These calculated values have been blurred a little, so none is exact

crystal  symmetry  system  method  remark  result
monoclinic ZrO2  -  Sc on Zr's site next to Ta on Zr's site  approximate HSE06  -  +1/0 thermodynamic level (from VBM) 0.26 eV
low quartz (SiO2)  -  first-neighbour pair formed by one Cu atom in an interstitial position and Hf on the Si sublattice  approximate HSE06  -  ε(+2/+1) referenced to the valence band edge 1.84 eV
bulk 2H-WS2  -  -1 state of N substituting S and migrating via a S vacancy  approximate HSE06  -  migration barrier (within the (0 0 1) plane) 3.25 eV
4H-SiC  -  N on C's site next to a vacancy of Si  approximate HSE06  N_C–v_Si can rearrange into a lower defect; v_Si can rearrange into a lower defect  reaction energy gain for N_C(+1) + v_Si(-3) → N_C–v_Si(-2) 3.22 eV
zinc-blende GaAs  -  As on Ga's site next to Si on Ga's site  approximate HSE06  -  binding energy (positive if they attract) (Fermi level at mid-gap) -0.16 eV
zircon, ZrSiO4  -  1NN complex of one F atom in place of a host O atom with a vacancy left by a missing O atom  approximate HSE06  the host may rearrange around F_O(-1)  pair binding energy for a Fermi level at the host's own trapped electron's level 0.5 eV
rhombohedral LaAlO3  R-3c  Hf on Al's site next to N on O's site  approximate HSE06  -  thermodynamic +2/0 level above the valence band 1.65 eV
bixbyite In2O3  -  Si in place of one In atom paired with Si in place of one In atom  approximate HSE06  -  ε(+3/+2) referenced to the valence band edge 0.16 eV
SnO2  P42/mnm  interstitially diffusing Ga with charge +3, rutile  approximate r2SCAN  -  long-range migration barrier (along [0 0 1]) 0.42 eV
cubic Y2O3  Ia-3  complex of substitutional N on the O site and H at an interstitial site at nearest-neighbour separation  approximate HSE06  -  binding energy for all-neutral constituents 4.72 eV
β-Si3N4  -  Al_Si-Ge_Si complex  approximate HSE06  -  charge-conserving binding energy for Al_Si(-1) + Ge_Si(0) → Al_Si–Ge_Si(-1) -0.31 eV
o-HfO2  Pca21  single Mg atom replacing Hf in the first coordination shell of Ti occupying one Hf site  approximate HSE06  Mg_Hf–Ti_Hf(-4) may not be converged  transition level above valence band (-3/-4) 5.56 eV
ZnS  F-43m  interstitial Mo with charge +3, zinc-blende, unpaired electrons: 3  approximate r2SCAN  -  migration enthalpy (in all three dimensions) 0.94 eV
zinc-blende ZnSe  -  interstitial Cl, q = +1  approximate r2SCAN  -  kinetic barrier to long-range diffusion (in all three dimensions) 1.21 eV
zinc-blende GaP  F-43m  vacancy on the gallium site paired with an extra, interstitial hydrogen atom  approximate HSE06  -  CBM-referenced depth of ε(-1/-2) 1.18 eV
Ga2O3  C2/m  interstitial Pt carrying total charge +2, β-phase  approximate r2SCAN  -  activation energy for migration (along [0 1 0]) 1.26 eV